Calculated results with some random noise added

Task: estimate the approximate HSE06 result for N on O's site next to Ti on Hf's site in HfO2 (space group Pca21) (remark: some electrons of N_O–Ti_Hf(-6) may be the host's own; N_O–Ti_Hf(-6) may not be converged).
Answer: ε(−5/−6) − Ev 6.04 eV